According to an ML model of a dielectric-dependent hybrid+SOC, SrZrO3/NaSbO3 on a (001) KTaO3 substrate (remark: this method failed a lab check) has a conduction band offset ΔE_c (positive if lower in the first layer) of -3.27 eV. At the ML-r²SCAN level, the YCa–amorphous Al2O3 interface (remark: a learned potential made the glass; this method failed a lab check) shows an effective work function of the metal on the dielectric of 3.29 eV. At the ML-r2SCAN+rVV10 level, KNaSb2Se4 (space group P2/c) shows a predicted band gap of 1.11 eV. At the ML-r2SCAN+rVV10 with HSE06 band edges level, the point defect Br_i in ordered Hg0.5Zn0.5Se (space group Pna21) (in the growth that favours it most) (remark: further charges may be stable) shows a defect formation energy at mid-gap of 2.01 eV. At the ML-r2SCAN+rVV10 level, the (0 0 1) PrCuGe2 surface (space group Cmcm) shows a vacuum work function of 3.95 eV. At the ML-HSE level, C2H6F3ZrLiSi (space group P21/c) shows a predicted band gap of 4.62 eV. According to an ML model of a dielectric-dependent hybrid+SOC, LaGaO3/LaAl0.25Sc0.75O3 on KTaO3(001) (remark: this method failed a lab check) has a valence band offset ΔE_v (positive if lower in the second layer) of -0.04 eV. According to ML-r2SCAN+rVV10, Pnma PdGe(111) on R-3m MgCN2(11-20) (remark: this method failed a lab check) has a separation work of 0.71 J/m². According to ML-r²SCAN, Tl in Ir at 550 K has a Gibbs energy of GB segregation of -1.15 eV. According to ML-r2SCAN+rVV10, glassy Ge5Si13As78Sb4 (remark: a learned potential made the glass) has a Young's modulus of elasticity of 33.4 GPa. According to ML-r2SCAN+U, the (1 0 0) Na5Co3F14 surface (space group P21) (from the bulk band edges) has an ionization energy of 7.65 eV. At the ML-r²SCAN level, the HfCr–amorphous SiO2 interface (remark: a learned potential made the glass) shows an ideal work of separation with unrelaxed surfaces of 2.75 J/m². According to ML-r2SCAN+rVV10, Pd (111)/C-terminated Ti3AlC (001) (remark: this method failed a lab check) has an ideal work of separation (W_sep) of 4.39 J/m². At the ML-r2SCANh level, Ba2SnO4 (space group I4/mmm) (remark: without LO-TO splitting) shows a top zone-centre optical mode of 604 cm^-1. At the ML-r²SCAN level, Sc3Pd8Zn3Al2 (space group Pm-3m) shows a rigidity modulus of 33.4 GPa. According to ML-r²SCAN, Ba3Ra4O7 (space group R-3m) (temperature: 300) has an average LTC at 300 K excluding isotope scattering, from r2SCAN Boltzmann transport calculations of 1.42 W/(m·K). At the ML-r2SCAN+rVV10 level, CaY4Se5 (space group P21/m) shows a formation energy from the elements of -2.10 eV/atom. According to ML-r2SCAN+rVV10 with HSE06 band edges, the SrS (100)/SrZnO2 (001) heterojunction has a valence band offset ΔE_v (positive if lower in the substrate) of 0.77 eV. According to ML-r²SCAN, the SiCa–amorphous HfO2 interface (remark: a learned potential made the glass; this method failed a lab check) has an effective work function of the metal on the dielectric of 3.26 eV. According to ML-r²SCAN, MnRuRhAl (space group F-43m) has a bulk elastic modulus of 212 GPa. At the ML-r²SCAN level, Sc4Ti8Fe3Ru15 (space group P-1) shows a bulk elastic modulus of 205 GPa. At the ML-r2SCAN with HSE06 band edges level, a HfPt3 contact on ZnS (001) (remark: this method failed a lab check) shows a Φ_Bn of 1.28 eV. According to ML-HSE, the (0 1 0) C6H3B3F9Rb3 surface (space group P-1) (from the bulk band edges) has an ionization energy of 6.93 eV. At the ML-r2SCAN+rVV10 level, LaCuY (space group P63/mmc) shows a plasma frequency ω_p of 3.36 eV.